Surrogate-model predictions for possibly hypothetical materials

ML-r2SCAN+rVV10 predicts that Pt(111) in contact with MoN(10−11) (remark: this method failed a lab check) has a work of separation W_sep of 3.8 J/m^2.

ML-r2SCAN+rVV10 predicts that Ca(111) in contact with IrSi(010) (remark: this method failed a lab check) has a work of separation W_sep of 3.0 J/m^2.

ML-r2SCAN+rVV10 gives Tl(0001) on Si-ended Ti3SiC2(0001) (312 MAX structure) (remark: this method failed a lab check) a work of separation W_sep of 1.3 J/m^2.

ML-r2SCAN+rVV10 predicts that Sb(0001) on VN(001) (rock salt structure) (remark: this method failed a lab check) has a work of separation W_sep of 0.6 J/m^2.

ML-r2SCAN+rVV10 predicts that Co(0001) in contact with rutile-structured TiO2(101) (remark: this method failed a lab check) has a work of separation W_sep of 1.5 J/m^2.

ML-r2SCAN+rVV10 gives AgMg(110) in contact with LaInO3(001) (remark: this method failed a lab check) a work of separation W_sep of 1.6 J/m^2.

ML-r2SCAN+rVV10 predicts that Co(0001) in contact with BaWO4(001) (remark: this method failed a lab check) has a work of separation W_sep of 0.7 J/m^2.

ML-r2SCAN+rVV10 gives In(101) on YSi(010) (CrB structure) (remark: this method failed a lab check) a work of separation W_sep of 1.6 J/m^2.

ML-r2SCAN+rVV10 predicts that Os(0001) on Ga2O3(010) (β-gallia structure) (remark: this method failed a lab check) has a work of separation W_sep of 2.4 J/m^2.

ML-r2SCAN+rVV10 gives Ag(111) in contact with LiGaO2(100) (remark: this method failed a lab check) a work of separation W_sep of 1.3 J/m^2.

ML-r2SCAN+rVV10 predicts that Nb(110) on MoC(10−11) (tungsten carbide structure) (remark: this method failed a lab check) has a work of separation W_sep of 4.5 J/m^2.

ML-r2SCAN+rVV10 gives Co(0001) in contact with WSi2(101) (remark: this method failed a lab check) a work of separation W_sep of 4.0 J/m^2.

ML-r2SCAN+rVV10 predicts that Pb(111) in contact with N-terminated Ta2N(0001) (remark: this method failed a lab check) has a work of separation W_sep of 0.8 J/m^2.

ML-r2SCAN+rVV10 predicts that Ga(010) in contact with MoB(110) (remark: this method failed a lab check) has a work of separation W_sep of 2.6 J/m^2.

ML-r2SCAN+rVV10 predicts that Ni(111) in contact with MgCO3(10−14) (remark: this method failed a lab check) has a work of separation W_sep of 0.6 J/m^2.

ML-r2SCAN+rVV10 gives Cu(111) in contact with Pd-terminated PdCoO2(0001) (remark: this method failed a lab check) a work of separation W_sep of 4.1 J/m^2.

ML-r2SCAN+rVV10 gives TiAl(101) in contact with HfSi2(101) (remark: this method failed a lab check) a work of separation W_sep of 3.2 J/m^2.

ML-r2SCAN+rVV10 predicts that Re(0001) in contact with YB6(111) (remark: this method failed a lab check) has a work of separation W_sep of 3.2 J/m^2.

ML-r2SCAN+rVV10 predicts that Sn(100) in contact with B-terminated Ta2B(001) (remark: this method failed a lab check) has a work of separation W_sep of 2.1 J/m^2.

ML-r2SCAN+rVV10 predicts that W(110) in contact with MgO(001) (remark: this method failed a lab check) has a work of separation W_sep of 0.9 J/m^2.

ML-r2SCAN+rVV10 gives CuZn(110) in contact with CaTiO3(100) (remark: this method failed a lab check) a work of separation W_sep of 0.8 J/m^2.

ML-r2SCAN+rVV10 gives Re(0001) on TiSi(210) (FeB structure) (remark: this method failed a lab check) a work of separation W_sep of 4.2 J/m^2.

ML-r2SCAN+rVV10 predicts that Ir(001) on RuSi(110) (caesium chloride structure) (remark: this method failed a lab check) has a work of separation W_sep of 5.1 J/m^2.

ML-r2SCAN+rVV10 predicts that V(110) in contact with W-terminated WC(0001) (remark: this method failed a lab check) has a work of separation W_sep of 5.7 J/m^2.